A fitted model's guesses (not first-principles results)

ML-r2SCAN run on silver ruthenium oxide Ag₆RuO₁₂ (space group R3̄, rhombohedral) finished: ρ·λ = 46.6 ×10⁻¹⁶ Ω m²